Machine-learning estimates for known or invented materials (not calculations).

[ML-DFT-r2SCAN] a-Al2O3 with a BeY metal gate, interfacial oxygen 7 nm⁻² (remark: a learned potential made the glass): work of separation W_sep without relaxation = 2.67 J m-2
[ML-DFT-r2SCAN] CdAl on amorphous ZrO2 (remark: a learned potential made the glass): work of separation W_sep without relaxation = 1.51 J m-2
[ML-DFT-r2SCAN] a-ZrO2 with a Ti3Fe metal gate, interfacial oxygen 4.5 nm⁻² (remark: a learned potential made the glass): work of separation W_sep without relaxation = 4.10 J m-2
[ML-DFT-r2SCAN] a-Al2O3 with an InOs metal gate (remark: a learned potential made the glass): work of separation W_sep without relaxation = 0.47 J m-2
[ML-DFT-r2SCAN] a-HfSiO4 with a largely disordered BeMo metal gate, interfacial oxygen 2 nm⁻² (remark: a learned potential made the glass): work of separation W_sep without relaxation = 1.86 J m-2
[ML-DFT-r2SCAN] a-ZrO2 with a crystalline TiYN2 metal gate (remark: a learned potential made the glass): work of separation W_sep without relaxation = 2.42 J m-2
[ML-DFT-r2SCAN] a-HfO2 with a largely disordered CrHf metal gate (remark: a learned potential made the glass): work of separation W_sep without relaxation = 4.16 J m-2
[ML-DFT-r2SCAN] Cu3Re on amorphous SiO2 (remark: a learned potential made the glass): work of separation W_sep without relaxation = 0.51 J m-2
[ML-DFT-r2SCAN] a-Al2O3 with a crystalline NbTa metal gate, interfacial oxygen 2 nm⁻² (remark: a learned potential made the glass): work of separation W_sep without relaxation = 2.67 J m-2
[ML-DFT-r2SCAN] a-HfO2 with a crystalline IrWC2 metal gate, interfacial oxygen 7 nm⁻² (remark: a learned potential made the glass): work of separation W_sep without relaxation = 2.46 J m-2
[ML-DFT-r2SCAN] a-ZrO2 with a PtW metal gate (remark: a learned potential made the glass): work of separation W_sep without relaxation = 2.49 J m-2
[ML-DFT-r2SCAN] a-Al2O3 with a Tc metal gate (remark: a learned potential made the glass): work of separation W_sep without relaxation = 2.18 J m-2